Surrogate-model predictions

Compound; Method; Remark; Result
Al(100)/BaH₂(011) interface; ML-predicted r2SCAN+rVV10; this method failed a lab check: work of separation; work per unit area to separate the interface into two free surfaces 0.9 J/m²
ThN(111)/Hf(0001) interface; ML-predicted r2SCAN+rVV10; -; work per unit area to separate the interface into two free surfaces 3.5 J/m²
GaTe(201̄)/Ba₃P₄(110) interface; ML-predicted r2SCAN+rVV10; -; work per unit area to separate the interface into two free surfaces 0.4 J/m²
Sc₂C(0001)/TiGa₃(001) interface; ML-predicted r2SCAN+rVV10; -; work per unit area to separate the interface into two free surfaces 3.1 J/m²
P4/mmm TaRu(101) on Fd-3m Fe3O4(100); ML-predicted r2SCAN+rVV10; -; work per unit area to separate the interface into two free surfaces 3.4 J/m²
Y₂BiO₂(101)/NbIr(110) interface; ML-predicted r2SCAN+rVV10; -; work per unit area to separate the interface into two free surfaces 2.5 J/m²
TaRu(101)/KH(110) interface; ML-predicted r2SCAN+rVV10; this method failed a lab check: work of separation; work per unit area to separate the interface into two free surfaces 1.3 J/m²
Ti₃Se₄(101̄0)/TiS₃(001) interface; ML-predicted r2SCAN+rVV10; this method failed a lab check: work of separation; work per unit area to separate the interface into two free surfaces 1.7 J/m²
ZrNi₃(0001)/TiW(111) [bcc (111)] interface; ML-predicted r2SCAN+rVV10; -; work per unit area to separate the interface into two free surfaces 4.1 J/m²
Ce(111) in contact with In₂O₃(0001) (corundum type); ML-predicted r2SCAN+rVV10; this method failed a lab check: a work of adhesion's change between two substrates; reversible work per unit area to separate the interface into two free surfaces 3 J/m²
P63/mmc Li3P(10-10) on R-3m Sb2Te2Se(0001); ML-predicted r2SCAN+rVV10; -; work per unit area to separate the interface into two free surfaces 0.4 J/m²
PtSe₂(0001)/CaO₂H₂(0001) interface; ML-predicted r2SCAN+rVV10; this method failed a lab check: work of separation; work per unit area to separate the interface into two free surfaces 0.3 J/m²